Output of a DFT surrogate for possibly hypothetical materials (not first-principles results):

We ran ML-HSE06 on C1 Co2 O1 in Pmc21 and found that its estimated band gap is 0.00 eV.
We ran ML-HSE06 on Sr9Bi2Te6 in Cmcm and found that its estimated band gap is 1.25 eV.
We ran ML-HSE06 on Cd1 Ge2 P4 Zn1 in I-4 and found that its estimated band gap is 1.83 eV.
We ran ML-DD-r²SCANH on NH4B3O5 in C2/c and found that its estimated band gap is 10.37 eV.
We ran ML-HSE06 on Cd3 Fe2 O13 Ti3 in P31 and found that its estimated band gap is 1.46 eV.
When Ho6 Nb3 O24 P1 V2 in I-4m2 is calculated with ML-HSE06 (remark: 4f levels left out), the estimated band gap is 4.37 eV.
When Cl1 Dy1 Mo1 O4 in P1 is calculated with ML-HSE06 (remark: 4f levels left out), the estimated band gap is 3.85 eV.
We ran ML-HSE06 on Ag1 In1 Mg1 Mn1 Te4 in I-4 and found that its estimated band gap is 1.99 eV.
When Ba4 S7 Y2 in P21/c is calculated with ML-HSE06, the estimated band gap is 2.94 eV.
We ran ML-HSE06+D3 on Bi2ZnSe4 in R-3m and found that its estimated band gap is 0.84 eV.
When La3 S2 Sc1 Sr2 Te6 in C2/m is calculated with ML-G0W0 with spin-orbit coupling, the estimated band gap is 1.69 eV.
When As2 Co3 Sc1 in C2/m is calculated with ML-HSE06, the estimated band gap is 0.00 eV.
When Ag3 Rb1 Se6 Ti2 in Cm is calculated with ML-HSE06, the estimated band gap is 1.15 eV.
We ran ML-DD-r²SCANH with spin-orbit coupling on Ag10 Cd3 Pb5 S10 Se10 Zn2 in P-1 and found that its estimated band gap is 0.68 eV.
When CsGdF4 in Cmcm is calculated with an ML model of an optimally tuned hybrid, the estimated band gap is 10.86 eV.
We ran ML-HSE06 on S9 Te6 W6 Y2 in Pm and found that its estimated band gap is 0.79 eV.
We ran ML-HSE06 on TaV7O8 in I-42m and found that its estimated band gap is 1.10 eV.
When Cs1 In1 K1 Li1 Sb1 in Pm is calculated with ML-DD-r²SCANH with spin-orbit coupling, the estimated band gap is 0.68 eV.
We ran ML-HSE06 on ScMnO3 in Ibca and found that its estimated band gap is 2.96 eV.
We ran ML-HSE06 on Ca1 Se4 Y2 in R-3m and found that its estimated band gap is 2.54 eV.
When K1 Li1 Pa1 Se3 in Cmcm is calculated with ML-HSE06, the estimated band gap is 2.48 eV.
When ZnBe2Te3 in I-4m2 is calculated with ML-HSE06, the estimated band gap is 2.60 eV.
We ran ML-HSE06 with spin-orbit coupling on Ce1 In1 S3 in Pnma and found that its estimated band gap is 1.86 eV.
We ran ML-HSE06 on Bi16 Ca8 Ge7 Sn1 in P4/mmm and found that its estimated band gap is 0.00 eV.